Estimated by a model fitted to DFT

crystal & method & interface separation energy [J/m2] \\
\hline
cubic SrS(100)/half-Heusler ZrCoBi(110) stack & ML-predicted r2SCAN+rVV10 & 0.89 \\